Properties predicted by machine learning for possibly hypothetical materials:

- glassy Ge21Sb9Se48S22: ML-r2SCAN+rVV10 (remark: a learned potential made the glass) Young modulus 14.7 GPa
- α-NaFeO2-type KCeS2: ML-DFT-PBEsol elastic shear modulus 24.2 GPa
- Y5NbMo2O16 in P2/c, monoclinic, (010) surface plane: ML-RPBE N adsorption energy (RPBE) 2.27 eV
- CaGe(AsO4)2 in C2/m, monoclinic, (11-2) surface plane, from the bulk band edges: ML-hybrid DFT (HSE06) valence band maximum below the vacuum level 9.04 eV
- interface of In0.3125Ga0.6875Sb with InAs, coherently strained to (001)-oriented InAs0.25P0.75: ML-HSE06 with spin–orbit coupling (remark: this method failed a lab check) valence band lineup (In0.3125Ga0.6875Sb measured from InAs) 0.82 eV
- LiY2Lu2C9 in Fmmm: ML-r2SCAN+rVV10 predicted electronic band gap 0.00 eV
- Ca2TaCu3 in R-3m, rhombohedral, (11-23) surface plane: ML-DFT (r2SCAN) surface energy 1.05 J m⁻²
- Cu2MgGeTe3S in Cm, monoclinic, germanium-site cobalt (Co(Ge)): ML-r2SCAN with HSE06 band edges (remark: further charges may be stable) (1+/0) CTL above the VBM 0.11 eV
- Mo3Ga on AlGaAs2(001): ML-r2SCAN with HSE06 band edges (remark: this method failed a lab check) n-type barrier height 0.90 eV
- Sc5Te2 in Cmcm, orthorhombic, (131) surface plane: ML-DFT (r2SCAN) E_vac − EF 3.35 eV
- VP/Si (001) metal-semiconductor junction: ML-r2SCAN with HSE06 band edges (remark: this method failed a lab check) n-type barrier height 0.54 eV
- W3Pt gate electrode on HfSiO4: ML-DFT (r2SCAN) (remark: a learned potential made the glass) work of separation with slabs frozen at the interface geometry 1.55 J m⁻²
- Rh (001) on orthorhombic perovskite-structured LaGaO3 (010): ML-r2SCAN+rVV10 with HSE06 band edges n-type barrier height 3.01 eV
- ZnCaS2 in Pna21, orthorhombic: ML-hybrid DFT (HSE06) predicted electronic band gap 3.92 eV
- glassy Ge22Te51Se27: ML-hybrid DFT (HSE06) (remark: a learned potential made the glass) predicted band gap excluding tail states 1.55 eV
- GaAs (111)B (F-43m)/GaSe (0001) (P-6m2) interface: ML-r2SCAN+rVV10 (remark: this method failed a lab check) interfacial work of separation 0.33 J m⁻²
- Pm-3m CsPbBr3(100) on Pnma K2SO4(100): ML-r2SCAN+rVV10 with HSE06 band edges valence band lineup (CsPbBr3 measured from K2SO4) 3.04 eV
- Sr4RuBO3N in P4/nmm, tetragonal, (110) surface plane: ML-r2SCAN+rVV10 surface energy 0.88 J m⁻²
- RuO2/Cd2SeTe (110) metal-semiconductor junction: ML-DFT (r2SCAN) interfacial energy 0.11 J m⁻²
- BaAgAuSnO4 in C2: ML-r2SCAN and r2SCAN+rVV10 static dielectric constant 11.1
- Zr5PdSb3 in P63/mcm, hexagonal, Pd and Sb on each other's sites, charge: 0: ML-DFT (r2SCAN) formation energy of a pair of neighbouring anti-site defects 1.62 eV
- glassy 40.7La2O3·36.3Ta2O5·23TeO2: ML-DFT (r2SCAN) (remark: a learned potential made the glass) energy of formation (E_form) -3.08 eV atom⁻¹
- amorphous C55H23Si16N6 at 1.848 g/cm³: ML-r2SCAN+rVV10 (remark: a learned potential made the glass) formation energy relative to the pure elements 0.19 eV atom⁻¹
- two-layer CuBiP2S6: ML-r2SCAN+rVV10 (remark: this method failed a lab check) work of adhesion 0.266 J m⁻²